Output of a DFT surrogate for real and hypothetical materials:

[ML-r²SCAN, quasi-harmonic to first order] Ca6Fe2AgSn12Pt9 (P4mm): direction-averaged linear expansion coefficient α_L(300 K) computed with the r2SCAN functional = 12.9 ×10⁻⁶ K⁻¹
[ML-r²SCAN, quasi-harmonic to first order] PrTa12MnSi2Ge3 (Cmcm): direction-averaged linear expansion coefficient α_L(300 K) computed with the r2SCAN functional = 6.7 ×10⁻⁶ K⁻¹
[ML-DFT-r2SCAN] ErRh3B2 (P6/mmm): average linear thermal expansion coefficient at room temperature = 9.0 ×10⁻⁶ K⁻¹
[ML-r²SCAN, quasi-harmonic to first order] Ni9Sn (P4/mmm): direction-averaged linear expansion coefficient α_L(300 K) computed with the r2SCAN functional = 12.3 ×10⁻⁶ K⁻¹
[ML-r²SCAN+rVV10, quasi-harmonic to first order] Li3PrBi2 (P-3m1): direction-averaged linear expansion coefficient α_L(300 K) computed with the r2SCAN functional = 20.5 ×10⁻⁶ K⁻¹
[ML-DFT-r2SCAN] Fe5Zn3 (I-43m): average linear thermal expansion coefficient at room temperature = 14.6 ×10⁻⁶ K⁻¹
[ML-r²SCAN, quasi-harmonic to first order] ZrPb3O8 (Pmn2_1): direction-averaged linear expansion coefficient α_L(300 K) computed with the r2SCAN functional = 4.9 ×10⁻⁶ K⁻¹
[ML-r²SCAN, quasi-harmonic to first order] YCoC (Pmmm): direction-averaged linear expansion coefficient α_L(300 K) computed with the r2SCAN functional = 5.8 ×10⁻⁶ K⁻¹
[ML-DFT-r2SCAN] Ti3S4 (R-3): average linear thermal expansion coefficient at room temperature = 11.6 ×10⁻⁶ K⁻¹
[ML-DFT-r2SCAN] La6ZrAl7Cu2 (P4/mmm): average linear thermal expansion coefficient at room temperature = 12.3 ×10⁻⁶ K⁻¹
[ML-r²SCAN, quasi-harmonic to first order] TeZn2 (P3m1): direction-averaged linear expansion coefficient α_L(300 K) computed with the r2SCAN functional = 16.2 ×10⁻⁶ K⁻¹
[ML-r²SCAN, quasi-harmonic to first order] Y2PdSi (Amm2): direction-averaged linear expansion coefficient α_L(300 K) computed with the r2SCAN functional = 11.0 ×10⁻⁶ K⁻¹
[ML-r²SCAN, quasi-harmonic to first order] Sc6WS12 (R-3): direction-averaged linear expansion coefficient α_L(300 K) computed with the r2SCAN functional = 11.6 ×10⁻⁶ K⁻¹
[ML-r²SCAN, quasi-harmonic to first order] HfTa2Co2IrInSn2 (P3m1): direction-averaged linear expansion coefficient α_L(300 K) computed with the r2SCAN functional = 6.8 ×10⁻⁶ K⁻¹
[ML-r²SCAN, quasi-harmonic to first order] BaLaPd2 (Pmn2_1): direction-averaged linear expansion coefficient α_L(300 K) computed with the r2SCAN functional = 13.6 ×10⁻⁶ K⁻¹
[ML-r²SCAN, quasi-harmonic to first order] La2Au6Ga (P-3m1): direction-averaged linear expansion coefficient α_L(300 K) computed with the r2SCAN functional = 17.0 ×10⁻⁶ K⁻¹
[ML-r²SCAN, quasi-harmonic to first order] Pd2InSn2 (P4/mbm): direction-averaged linear expansion coefficient α_L(300 K) computed with the r2SCAN functional = 16.5 ×10⁻⁶ K⁻¹
[ML-r²SCAN, quasi-harmonic to first order] PuFeIr2 (Cmcm): direction-averaged linear expansion coefficient α_L(300 K) computed with the r2SCAN functional = 9.1 ×10⁻⁶ K⁻¹
[ML-DFT-r2SCAN] mercury ferrite (R-3m): average linear thermal expansion coefficient at room temperature = 6.7 ×10⁻⁶ K⁻¹
[ML-r²SCAN, quasi-harmonic to first order] gallium orthoarsenate (P2_1/c): direction-averaged linear expansion coefficient α_L(300 K) computed with the r2SCAN functional = 6.5 ×10⁻⁶ K⁻¹
[ML-r²SCAN, quasi-harmonic to first order] Ba3Ca5Te8 (R-3m): direction-averaged linear expansion coefficient α_L(300 K) computed with the r2SCAN functional = 14.5 ×10⁻⁶ K⁻¹
[ML-r²SCAN, quasi-harmonic to first order] scandium pyrogermanate (P2_1/m): direction-averaged linear expansion coefficient α_L(300 K) computed with the r2SCAN functional = 3.4 ×10⁻⁶ K⁻¹
[ML-DFT-r2SCAN] Zr2SiO6 (P-1): average linear thermal expansion coefficient at room temperature = 4.9 ×10⁻⁶ K⁻¹
[ML-DFT-r2SCAN] beryllium selenide (F-43m): average linear thermal expansion coefficient at room temperature = 7.7 ×10⁻⁶ K⁻¹